| crystal | symmetry | system | functional | result |
|---|---|---|---|---|
| Sc8Ni7PtAu4 | P4/mbm | - | ML-r2SCAN meta-GGA | intensity reflection coefficient at 650 nm 55.8 % |
| rhombohedral Hf₃ZnN | R3̄c | V(N) (q = 0) | ML-r2SCAN meta-GGA | change in total supercell magnetisation on introducing a vacancy -0.002 μB |
| Ta3C | Pnma | - | ML-r2SCAN meta-GGA | modulus of elasticity 315 GPa |
| tetragonal ordered Cd₀.₅Hg₀.₅FeNi₂Se | P4/mmm | - | ML-r2SCAN meta-GGA | intensity reflection coefficient at 550 nm 53.3 % |
| triclinic Ca₂TaTe₄ | P1̄ | - | ML-r2SCAN meta-GGA | mean ε2 over 800–2500 nm (interband only, no Drude term) 4.0 |
| Na5BaI7 | Cmcm | - | ML-r²SCAN with spin–orbit coupling | conduction-band spin-splitting coefficient α 0.0000 eV Å |
| tetragonal SrNd₂ZnS₅ | I4/mcm | - | ML-r2SCAN meta-GGA | phonon free energy at 100 K 27.0 meV atom⁻¹ |
| Y3RuSb6 | P21 | - | ML-r²SCAN+rVV10 | spin polarization ratio at the Fermi level 5 % |
| tetragonal K₃MnF₇ | P4/mbm | - | ML-r²SCAN+U and HSE06 | total integrated IR intensity 2354 km/mol |
| La2Pt | Pnma | - | ML-r2SCAN meta-GGA | worst-axis resistivity scaling figure of merit ρ0 × λ 24.6 ×10⁻¹⁶ Ω m² |
| orthorhombic Ta₆MoMn₅ | Cmmm | - | ML-r2SCAN meta-GGA | ΘCW 58 K |
| tetragonal Sr₂PoF₂ | P4̄2₁m | - | ML-r²SCAN with spin–orbit coupling | SOC-corrected r2SCAN band gap 1.88 eV |
| tetragonal Y₄Ni₃Ga₁₆ | P4/mmm | - | ML-r2SCAN meta-GGA | cohesive energy (E_coh) 3.82 eV/atom |
| monoclinic La₂CuSn₂ | C2/m | - | ML-r2SCAN meta-GGA | interband imaginary permittivity ε″ at 1.25 eV 21.5 |
| Zr2Ir2F5 | Amm2 | - | ML-r2SCAN meta-GGA | atomic volume 15.0 Å³/atom |
| α-SmB₃O₆ | - | - | ML-r2SCAN meta-GGA | effective mass of the hole polaron 8.3 m₀ |
| Zr5In4W | P4/mmm | - | ML-r2SCAN meta-GGA | average speed of sound 2.70 km/s |
| tetragonal TiTaCrCo | P4mm | - | ML-r2SCAN meta-GGA | interband imaginary permittivity ε″ at 1 eV 36.0 |
| triclinic Al₂GeO₅ | P1̄ | - | ML-r2SCAN meta-GGA | modulus of elasticity 284 GPa |
| rhombohedral Mg₂Ti₁₇In₄ | R3̄m | - | ML-r2SCAN meta-GGA | interband imaginary permittivity ε″ at 1.5 eV 29.6 |
| triclinic La₂Y₃Co | P1̄ | - | ML-r2SCAN meta-GGA | elastic stiffness C44 19.5 GPa |
| monoclinic Cs₃Te₂Ge₂O₁₁ | P2₁/c | - | ML-r²SCAN+U shifted to the HSE06 gap | constringence 14.7 |
| tetragonal ordered Ru₃In₀.₂₅Ga₀.₇₅ | P4/mmm | - | ML-r2SCAN meta-GGA | interband imaginary permittivity ε″ at 5 eV 7.48 |
| Ca5CdS6 | C2/m | - | ML-r2SCAN meta-GGA | binding energy E_pol of a hole polaron 94 meV |